Furthermore, TlSc(SF4)2 exhibits an ML-estimated conductivity effective mass of electrons of 3.56 m₀.